Estimates, from a fitted model

# ML-estimated volume per atom V₀ [Å³]; ML-estimated bulk modulus [GPa]
Sn2K2O5 | 15.6 82
K2NiP2WO10 | 13.8 58
Sn7Co8Pr21C12 | 22 82
Ba19Si6H6N17 | 21 43.4
Si2Ni5Br2O8 | 12.6 90
NC4ClO4 (P21/c) | 13.7 12.5
SrAlAsO5 | 12.6 103
CdCoPF | 14.6 94
K0.8Rb0.2YbO2 | 15.6 90
Ni11Mn4 | 11.6 161
In2La | 28 56
RuScPb2O6 | 13.1 147
Co3Mn4CaO12 | 9.6 206
MgLi3O2 | 9.0 82
LuBO2.88N0.12 | 11.3 163
ZnMg2B3N5 | 10.3 146